Output of a DFT surrogate for real and hypothetical materials (not calculations).

We ran ML-r2SCAN with HSE06 band edges on diamond(110) contacted by TiSi2 (remark: this method failed a lab check) and found that its n-type barrier height is 4.25 eV.
When InAlAs2(110) contacted by Y5Sn3 is calculated with ML-r2SCAN with HSE06 band edges (remark: this method failed a lab check), the n-type barrier height is 0.32 eV.
When AlN(0001) contacted by Ca5Ag3 is calculated with ML-r2SCAN with HSE06 band edges (remark: this method failed a lab check), the n-type barrier height is 2.23 eV.
We ran ML-r2SCAN with HSE06 band edges on AlN(000-1) contacted by PdH (remark: this method failed a lab check) and found that its n-type barrier height is 2.50 eV.
When AlGaN2(000-1) contacted by Mn3GaC is calculated with ML-r2SCAN with HSE06 band edges (remark: this method failed a lab check), the n-type barrier height is 1.76 eV.
We ran ML-r2SCAN with HSE06 band edges on Ta2B on In2AsP(001) (remark: this method failed a lab check) and found that its n-type barrier height is 0.00 eV.
When c-BN(001) contacted by TaNi2Ga is calculated with ML-r2SCAN with HSE06 band edges (remark: this method failed a lab check), the n-type barrier height is 3.07 eV.
We ran ML-r2SCAN with HSE06 band edges on Si(111) contacted by LaZn4, with Mg segregation (remark: this method failed a lab check) and found that its n-type barrier height is 0.44 eV.
When ZrRh3 on O-terminated diamond(001) is calculated with ML-r2SCAN with HSE06 band edges (remark: this method failed a lab check), the n-type barrier height is 3.45 eV.
When Ga2AsP(001) contacted by NbH2 is calculated with ML-r2SCAN with HSE06 band edges (remark: this method failed a lab check), the n-type barrier height is 0.99 eV.
We ran ML-r2SCAN with HSE06 band edges on Ga2AsSb(001) contacted by Ti3AlC2 (remark: this method failed a lab check) and found that its n-type barrier height is 0.02 eV.
We ran ML-r2SCAN with HSE06 band edges on AlN(10-10) contacted by LaPt5 (remark: this method failed a lab check) and found that its n-type barrier height is 3.29 eV.